Estimates, from a fitted model

Nominal ML-estimated Debye temperature of Rh₁₇Se₁₅ (rhodium selenide): 430 K
Sample: Ca₃Mg₂Si₂ (calcium magnesium silicide). Known ML-estimated θ_D: 312 K.